the Hg0.125Cd0.875S0.25Se0.75–Hg0.25Zn0.75Se0.625Te0.375 heterointerface on a (001) ZnTe substrate was studied in ML-HSE06 + spin-orbit coupling (remark: this method failed a lab check), where its hole barrier from the first layer into the second equals -0.6 eV.
Within ML-HSE06 + spin-orbit coupling, the In0.3125Ga0.6875As0.8125Sb0.1875–AlxGa1−xSb (x = 0.5625) heterointerface on a (001) InP substrate (remark: this method failed a lab check) is found to have a hole barrier from the first layer into the second of -0.4 eV.
the InxAl1−xSb (x = 0.25)–Al0.625Ga0.375As0.125Sb0.875 heterointerface on a (001) InP substrate was studied in ML-HSE06 + spin-orbit coupling (remark: this method failed a lab check), where its hole barrier from the first layer into the second equals 0.1 eV.
Within ML-HSE06 + spin-orbit coupling, the GaP1−xSbx (x = 0.375)–InAs1−xPx (x = 0.75) heterointerface on a (001) In0.375Al0.625As substrate (remark: this method failed a lab check) is found to have a hole barrier from the first layer into the second of 0.5 eV.
Within ML-HSE06 + spin-orbit coupling, InAs0.375P0.625/ZnS0.1875Te0.8125 on InP(001) (remark: this method failed a lab check) is found to have a hole barrier from the first layer into the second of -0.1 eV.
Within ML-HSE06 + spin-orbit coupling, the In0.1875Al0.0625Ga0.75As–InxGa1−xP (x = 0.625) heterointerface on a (001) GaAs substrate (remark: this method failed a lab check) is found to have a hole barrier from the first layer into the second of 0.5 eV.
Within ML-HSE06 + spin-orbit coupling, the GaxAl1−xSb (x = 0.6875)–indium phosphide heterointerface on a (001) GaAs substrate (remark: this method failed a lab check) is found to have a hole barrier from the first layer into the second of 1.3 eV.
the AlAs1−xSbx (x = 0.625)–GaAs1−xSbx (x = 0.125) heterointerface on a (001) In0.0625Ga0.9375Sb substrate was studied in ML-HSE06 + spin-orbit coupling (remark: this method failed a lab check), where its hole barrier from the first layer into the second equals -0.4 eV.